Neural-network predictions for materials that may not exist (not first-principles results):

According to ML-r2SCAN+rVV10, F4Se2SnZn2 (P-4m2) has a shear modulus G of 22.1 GPa.
At the ML-r2SCAN+U+rVV10 level, double perovskite Ca2CrO6Ta shows a shear modulus G of 108 GPa.
At the ML-DFT (r2SCAN) level, Al2Cu9Sn (P4/mmm) shows a shear modulus G of 50 GPa.
At the ML-DFT (r2SCAN) level, CuErPbSe3 (Pnma) shows a shear modulus G of 26.1 GPa.
According to ML-r2SCAN+rVV10, CdSiN2 (Pca21) has a shear modulus G of 97 GPa.
At the ML-DFT (r2SCAN) level, Cu3S3Y (P-31m) shows a shear modulus G of 37.9 GPa.
According to ML-DFT (r2SCAN), Au4BiRu2Si4Y3 (R-3m) has a shear modulus G of 42.9 GPa.
At the ML-DFT (r2SCAN) level, Te3H30C16S2N6O3 (P-1) shows a shear modulus G of 4.88 GPa.
According to ML-DFT (r2SCAN), V2CrRh (P4/mmm) has a shear modulus G of 87 GPa.
At the ML-DFT (r2SCAN) level, PSi2Ti6 (P-62m) shows a shear modulus G of 99 GPa.
At the ML-DFT (r2SCAN) level, Cu4Nb2NiRuY4 (Cmmm) shows a shear modulus G of 40.3 GPa.
According to ML-DFT (r2SCAN), Hf3Na2Te4 (P-1) has a shear modulus G of 24.0 GPa.
At the ML-DFT (r2SCAN) level, Ti3Ni4Ir12Pd15 (R-3) shows a shear modulus G of 99 GPa.
At the ML-r2SCAN+rVV10 level, Ru12Si7U2 (P-6) shows a shear modulus G of 100 GPa.
According to ML-r2SCAN+rVV10, BaCaO4 (Imm2) has a shear modulus G of 35.1 GPa.
At the ML-r2SCAN+rVV10 level, AuSe2 (Pa-3) shows a shear modulus G of 18.8 GPa.
At the ML-DFT (r2SCAN) level, AlNiSb (F-43m) shows a shear modulus G of 54 GPa.
At the ML-DFT (r2SCAN) level, ordered Hf0.75Ti0.25Pa (P4/mmm) shows a shear modulus G of 50 GPa.
According to ML-DFT (PBEsol), Mo17Ni5 (P2/m) has a shear modulus G of 111 GPa.
At the ML-DFT (r2SCAN) level, CuGaMn4Se8 (F-43m) shows a shear modulus G of 23.6 GPa.
At the ML-r2SCAN+U level, Na2NiO4Sn (P2/m) shows a shear modulus G of 71 GPa.
According to ML-r2SCAN+U, CrCu6O8 (Pm-3) has a shear modulus G of 45.2 GPa.
According to ML-r2SCAN+U+rVV10, CoCu2F9K3 (P4/mmm) has a shear modulus G of 34.3 GPa.
At the ML-r2SCAN+rVV10 level, Rb8SrCd4Ge3Br24 (P-1) shows a shear modulus G of 9.0 GPa.
At the ML-DFT (PBEsol) level, Ge2Mo3 (R-3) shows a shear modulus G of 89 GPa.
According to ML-DFT (r2SCAN), MnRhPdAl (I-4m2) has a shear modulus G of 79 GPa.
At the ML-DFT (r2SCAN) level, RuRhIn (P-62m) shows a shear modulus G of 65 GPa.
According to ML-DFT (PBEsol), CoFe3S4 (I-42m) has a shear modulus G of 34.8 GPa.
According to ML-r2SCAN+D4, S2SeTa2 (R-3m) has a shear modulus G of 28.9 GPa.
According to ML-DFT (r2SCAN), AuBaSc (P4/nmm) has a shear modulus G of 10.2 GPa.
At the ML-DFT (r2SCAN) level, N6Si2Sr5 (C2/c) shows a shear modulus G of 39.7 GPa.
At the ML-DFT (r2SCAN) level, Al3La3Pt (C2/m) shows a shear modulus G of 20.7 GPa.